| Compound | Space group | Theory | B$_0$ [GPa] |
|---|---|---|---|
| Mg$_{30}$CoVO$_{32}$ | #123 | ML-r2SCAN+U | 169 |
| Ba(OH)Cl·4H2O | P-1 | ML-r2SCAN+rVV10 | 30.9 |